Estimated by a model fitted to DFT

## Fe$_{2}$B(101) [I4/mcm]/BaNb$_{4}$O$_{6}$(100) [P4/mmm]
ML-predicted r2SCAN+rVV10 results
work of separation: 3.41 J/m²

## sinoite-type Si$_{2}$N$_{2}$O(010)–Au(001) interface
ML-predicted r2SCAN+rVV10 results
remark: this method failed its lab check
work of separation: 1.34 J/m²

## ErMg(100) [Pm-3m]/ZnAl$_{2}$Se$_{4}$(001) [I-4]
ML-predicted r2SCAN+rVV10 results
remark: this method failed a lab check: work of separation
work of separation: 2.49 J/m²

## YB$_{6}$(111) [Pm-3m]/V$_{2}$AlC(0001) [P6$_{3}$/mmc]
ML-predicted r2SCAN+rVV10 results
work of separation: 4.44 J/m²

## Ru$_{2}$Si(010) [Pnma]/Hf$_{2}$N$_{2}$S(01-11) [P-3m1]
ML-predicted r2SCAN+rVV10 results
remark: this method failed a lab check: work of separation
work of separation: 2.04 J/m²

## Er(0001) [P6$_{3}$/mmc]/Mo$_{2}$C(101) [Pbcn]
ML-predicted r2SCAN+rVV10 results
work of separation: 4.09 J/m²

## P-3m1 Ta2C(01-11) on Pm-3m NdCd(111)
ML-predicted r2SCAN+rVV10 results
work of separation: 2.58 J/m²

## In(101) [I4/mmm]/Ni$_{2}$B(101) [I4/mcm]
ML-predicted r2SCAN+rVV10 results
work of separation: 2.67 J/m²

## Al(110) [Fm-3m]/CuTe(001) [Pmmn]
ML-predicted r2SCAN+rVV10 results
work of separation: 0.52 J/m²

## F-43m AlSb(110) on Fm-3m KI(110)
ML-predicted r2SCAN+rVV10 results
work of separation: 0.23 J/m²

## HfH$_{2}$(101) [I4/mmm]/BaS$_{3}$(100) [P-42$_{1}$m]
ML-predicted r2SCAN+rVV10 results
remark: this method failed a lab check: work of separation
work of separation: 1.99 J/m²

## LaMg(110) [Pm-3m]/GdScO$_{3}$(001) [Pnma]
ML-predicted r2SCAN+rVV10 results
remark: this method failed a lab check: work of separation
work of separation: 1.84 J/m²

## P-3m1 CaCd2As2(0001) on Fm-3m Li2Te(111)
ML-predicted r2SCAN+rVV10 results
work of separation: 0.87 J/m²

## I41md TaAs(001) on P4/mmm FePt(001)
ML-predicted r2SCAN+rVV10 results
work of separation: 4.92 J/m²

## Ru$_{2}$Si(010) [Pnma]/Cr$_{3}$C$_{2}$(001) [Pnma]
ML-predicted r2SCAN+rVV10 results
work of separation: 5 J/m²

## MoSi$_{2}$(001) [I4/mmm]/Cu$_{3}$Sn(100) [Pmmn]
ML-predicted r2SCAN+rVV10 results
work of separation: 2.32 J/m²

## CoGe$_{2}$(110) [Cmce]/La$_{4}$Ti$_{3}$O$_{12}$(01-12) [R-3]
ML-predicted r2SCAN+rVV10 results
remark: this method failed a lab check: work of separation
work of separation: 1.01 J/m²

## F-43m BeTe(110) on Fm-3m K2Te(111)
ML-predicted r2SCAN+rVV10 results
work of separation: 0.17 J/m²

## NdPt$_{2}$(111) [Fd-3m]/TiH$_{2}$(101) [I4/mmm]
ML-predicted r2SCAN+rVV10 results
work of separation: 2.48 J/m²

## Pm-3m PdCu3(111) on P63/mmc Ti(0001)
ML-predicted r2SCAN+rVV10 results
work of separation: 4.36 J/m²

## Pm-3m NbRh3(111) on R-3c AlF3(0001)
ML-predicted r2SCAN+rVV10 results
remark: this method failed a lab check: work of separation
work of separation: 1.12 J/m²

## Ti$_{5}$Al$_{2}$C$_{3}$(0001) [R-3m]/Cd(0001) [P6$_{3}$/mmc]
ML-predicted r2SCAN+rVV10 results
work of separation: 3.05 J/m²

## NiS(11-20) [R3m]/HfS$_{2}$(0001) [P-3m1]
ML-predicted r2SCAN+rVV10 results
remark: this method failed a lab check: work of separation
work of separation: 0.29 J/m²

## P4/mbm Nb3B2(110) on Pa-3 MgSe2(110)
ML-predicted r2SCAN+rVV10 results
remark: this method failed a lab check: work of separation
work of separation: 3.48 J/m²

## Pt$_{3}$Si(11-1) [C2/m]/MoO$_{2}$(101) [P4$_{2}$/mnm]
ML-predicted r2SCAN+rVV10 results
work of separation: 2.68 J/m²

## In$_{2}$Ge$_{2}$O$_{7}$(110) [C2/m]/KPrO$_{2}$(0001) [R-3m]
ML-predicted r2SCAN+rVV10 results
work of separation: 0.92 J/m²

## Ti$_{2}$AlN(0001) [P6$_{3}$/mmc]/SrPd$_{5}$(0001) [P6/mmm]
ML-predicted r2SCAN+rVV10 results
work of separation: 5.3 J/m²

## CrB-type VB(111)–AgMg(110) interface
ML-predicted r2SCAN+rVV10 results
remark: this method has passed no lab check, and failed one on pairs that react
work of separation: 2.45 J/m²

## Fm-3m TiC(100) on Fm-3m RbCl(100)
ML-predicted r2SCAN+rVV10 results
remark: this method failed a lab check: work of separation
work of separation: 0.24 J/m²

## Zr$_{5}$Te$_{4}$(100) [I4/m]/Hf$_{5}$Ge$_{3}$(10-10) [P6$_{3}$/mcm]
ML-predicted r2SCAN+rVV10 results
work of separation: 1.66 J/m²

## ThNi$_{2}$(10-10) [P6/mmm]/Ba$_{3}$SnO(110) [Pm-3m]
ML-predicted r2SCAN+rVV10 results
work of separation: 1.55 J/m²

## LaH$_{2}$(110) [Fm-3m]/ZrSi$_{2}$(021) [Cmcm]
ML-predicted r2SCAN+rVV10 results
work of separation: 1.6 J/m²